Values estimated by a neural network for materials that may not exist (not first-principles results).

Compound	Space group	Method	Highest spin moment in any atom-centred sphere [μ_B]
TlMo2O3(PO4)2	P21/c	ML-r2SCAN+U	0.42
VGa4IrO12	Pmma	ML-DFT (r2SCAN)	0.69
Ag2CoFeO4	R-3m, No. 166	ML-r2SCAN+U	3.96
Mn5Cr2Ir2Pt	C2/m, No. 12	ML-DFT (r2SCAN)	3.68
Gd7RuI12	R-3, No. 148	ML-r2SCAN+rVV10	7.06
NiGaAlO4	Cmcm, No. 63	ML-r2SCAN+U	1.72
ZrCo2Cu	Fm-3m, No. 225	ML-DFT (r2SCAN)	1.38
Ba4CoNiRu2O12	Pmc21, No. 26	ML-DFT (r2SCAN)	1.96
Sr2Co2GeC	Immm, No. 71	ML-DFT (r2SCAN)	0.92
Sc2Ti4Mn2In4Ag3Ir4	P3m1, No. 156	ML-DFT (r2SCAN)	3.75
Hf3ZrMn4S16	P-6c2, No. 188	ML-r2SCAN+rVV10	2.91
CeZnSn2	Cmcm	ML-DFT (r2SCAN)	1.05